Machine-learning estimates, not calculations

## Ru(0001) grown on AuSn₄(010)
estimated r2SCAN+rVV10 results
work of interfacial separation: 2.77 J m⁻²

## Ir(110) grown on CuCl(110)
estimated r2SCAN+rVV10 results
remark: this method failed a lab check: work of separation
work of interfacial separation: 2.03 J m⁻²

## LiNbO₂(0001) grown on CuGaS₂(101)
estimated r2SCAN+rVV10 results
work of interfacial separation: 0.71 J m⁻²

## Ni₃Si(111) grown on Ta₄AlC₃(0001)
estimated r2SCAN+rVV10 results
work of interfacial separation: 5 J m⁻²

## Fe(110) grown on Cu₂CdSiTe₄(001)
estimated r2SCAN+rVV10 results
remark: this method failed a lab check: work of separation
work of interfacial separation: 1.83 J m⁻²

## cubic La(110) grown on orthorhombic BiVO₄(010)
estimated r2SCAN+rVV10 results
remark: this method failed a lab check: work of separation
work of interfacial separation: 2.55 J m⁻²

## Cr₂AlC(0001) grown on SnNb₂O₆(100)
estimated r2SCAN+rVV10 results
remark: this method failed a lab check: work of separation
work of interfacial separation: 1.52 J m⁻²

## P6/mmm AlB2(10-12) on Pm-3m RuAl(100)
estimated r2SCAN+rVV10 results
work of interfacial separation: 6.9 J m⁻²

## Pa(110) grown on 6H SiC(0001)A
estimated r2SCAN+rVV10 results
remark: this method failed a lab check: work of separation
work of interfacial separation: 5 J m⁻²

## Ni₂Si(210) (Co2Si structure) covered by Cu(001)
estimated r2SCAN+rVV10 results
remark: this method has passed no lab check, and failed one on pairs that react
work of separation (WoS): 3.36 J m⁻²

## SiC(110) (F4̄3m) grown on LiO(0001)
estimated r2SCAN+rVV10 results
work of interfacial separation: 1.31 J m⁻²

## TlCl(110) grown on PbSe(110)
estimated r2SCAN+rVV10 results
work of interfacial separation: 0.43 J m⁻²